At the ML-r2SCAN level, the crystalline La3ReC4–a-Al2O3 interface (remark: a learned potential made the glass; this method failed a lab check) shows an effective metal work function of 3.40 eV. At the ML-HSE06+SOC level, CdS/CdS0.6875Te0.3125 on GaAs(001) (remark: this method failed a lab check) shows a conduction-band edge of CdS0.6875Te0.3125 above that of CdS of 0.12 eV. At the ML-r2SCAN level, a neutral nitrogen vacancy (VN) in MgAlSiN3 [Cc] (N-rich) shows a ΔE_f of 5.71 eV. According to ML-PBEsol+SOC, AgMoAu [Fm-3m] has an electrical resistivity at 300 K of 14.9 μΩ·cm. At the ML-r2SCAN level, Cr2CN (20-23) [P-6m2] shows a work function of 4.04 eV. At the ML-r2SCAN, quasi-harmonic to first order level, Gd2Er6Se3O9 [C2/m] shows a r2SCAN-calculated average linear thermal expansivity at T = 300 K of 7.7 ppm/°C. At the ML-r2SCAN+rVV10 with HSE06 band edges level, 1L GaSe/VTe2 (remark: this method failed a lab check) shows an E_c − E_F at the interface of 1.42 eV. At the ML-r2SCAN level, the TiSi2–AlGaN2(000-1) interface shows an interfacial energy of 0.75 J/m². At the ML-r2SCAN level, K2RhCl2F4 [I4/mmm] shows an average electron effective mass of 11.8 m₀. At the ML-r2SCAN level, RuReZn2Si [I4mm] shows an incompressibility of 201 GPa. According to ML-HSE06, Ce18MoW2O36 [P21/m] has a ΔE_f of -3.39 eV atom⁻¹. According to ML-HSE06+SOC, the GaSb/In0.5625Al0.4375As0.6875Sb0.3125 heterojunction on a (001) InAs substrate (remark: this method failed a lab check) has a valence-band edge of GaSb above that of In0.5625Al0.4375As0.6875Sb0.3125 of 0.53 eV. At the ML-r2SCAN+rVV10 level, Si–La–O–N glass (26.1 at.% Si, 11.2 at.% La, 50.2 at.% O and 12.5 at.% N) (remark: a learned potential made the glass) shows a formation energy per atom (E_form) of -2.82 eV atom⁻¹. At the ML-PBEsol level, Y2IrO2 [I4/mmm] shows a ΔE_f of -2.56 eV atom⁻¹. According to ML-HSE06, C18H18N4O8S2Ca [P-1] has an estimated band gap of 3.46 eV. According to ML-r2SCAN, SrLa5Ni2N6 (112) [P4/mmm] has a work function of 2.12 eV. According to ML-r2SCAN+rVV10 with HSE06 band edges, Ta(111) (Im-3m)/TeO2(101) (P41212) (remark: this method failed a lab check) has an E_c − E_F at the interface of 1.45 eV. At the ML-r2SCAN+rVV10 with HSE06 band edges level, monolayer MoSe2 on Pt3Sn(111) (remark: this method failed a lab check) shows an E_c − E_F at the interface of 0.82 eV. According to ML-r2SCAN+rVV10, Si–Ba–Al–O glass (14.4 at.% Si, 14.4 at.% Ba, 11.2 at.% Al and 60 at.% O) (remark: a learned potential made the glass) has a formation energy per atom (E_form) of -3.22 eV atom⁻¹. According to ML-r2SCAN+rVV10, Cs2La3Cu3Ge8Si6S24 [R3] has a G-modulus of 17.2 GPa. At the ML-HSE06+SOC level, the In0.25Al0.375Ga0.375As/InP heterojunction on a (001) GaAs substrate (remark: this method failed a lab check) shows a conduction-band edge of InP above that of In0.25Al0.375Ga0.375As of -0.29 eV. According to ML-r2SCAN with HSE06's shift, GaGeSe glass (atomic ratio Ga:Ge:Se = 44:28:28) (remark: a learned potential made the glass; this method failed a lab check) has an estimated optical band gap E_g from the Tauc plot of 0.84 eV. According to ML-r2SCAN+U, the (0001) surface of BaMnTeO6 [P312] has a surface energy of 0.94 J/m². At the ML-r2SCAN level, Y6InHf10Se6S20 [C2/m] shows a G-modulus of 18.2 GPa.